{"compound": "Al₄Cu₄S₇Te", "space_group": "Fdd2, no. 43", "method": "ML-HSE06 hybrid DFT", "predicted energy band gap [eV]": 2.55}
{"compound": "CsLiTe₃Th", "space_group": "Pna2₁, no. 33", "method": "ML-HSE06 hybrid DFT", "predicted energy band gap [eV]": 2.28}
{"compound": "Au3VO4", "space_group": "P-3m1", "method": "ML-DD-r2SCANH with spin-orbit coupling", "predicted energy band gap [eV]": 1.55}
{"compound": "Cs₂MgSiTe₄", "space_group": "Aea2, no. 41", "method": "ML-HSE06 with spin-orbit coupling", "predicted energy band gap [eV]": 2.18}
{"compound": "Al₂Ge₂O₁₃Pb₃Y₉", "space_group": "I-42m, no. 121", "method": "ML-HSE06 hybrid DFT", "predicted energy band gap [eV]": 0.00}
{"compound": "CrSiTeO8", "space_group": "P-1", "method": "ML-HSE06 with spin-orbit coupling", "predicted energy band gap [eV]": 3.89}
{"compound": "N₃NpSr", "space_group": "C2/m, no. 12", "method": "ML-HSE06 with spin-orbit coupling", "predicted energy band gap [eV]": 1.32}
{"compound": "F₆PbRhV", "space_group": "P3m1, no. 156", "method": "ML-HSE06 hybrid DFT", "predicted energy band gap [eV]": 2.80}